Values estimated by a neural network (not first-principles results):

| Crystal | Space group | Theory | Remark | Highest phonon wavenumber at q = 0 (without LO–TO splitting) [cm^-1] |
|---|---|---|---|---|
| K3RhPd2C8 | Pm | ML-HSE | without LO-TO splitting | 2102 |
| Al2GaAgB2S8 | P-1 | ML-r²SCANh | without LO-TO splitting | 747 |
| Pb2Mn2CrO9 | P-1 | ML-r²SCAN+U+rVV10 | without LO-TO splitting | 916 |
| MgCuS2 | R-3m | ML-r²SCAN | without LO-TO splitting | 350 |
| IrOF | P3m1 | ML-r²SCAN+rVV10 | without LO-TO splitting | 625 |
| TlPO3 | R-3 | ML-r²SCANh | without LO-TO splitting | 1149 |
| Sr10AgN4O | C2/c | ML-r²SCAN+rVV10 | without LO-TO splitting | 437 |
| KLaP2S6 | P21/c | ML-r²SCAN | without LO-TO splitting | 625 |
| BiHgO2Cl | C2/c | ML-r²SCAN | without LO-TO splitting | 582 |
| FeBi6Cl14 | Pm | ML-r²SCAN+rVV10 | without LO-TO splitting | 270 |
| SrCaZnCrN4 | Pmn21 | ML-r²SCAN | without LO-TO splitting | 893 |
| CaLaRhTiO6 | Pc | ML-r²SCAN+U | without LO-TO splitting | 745 |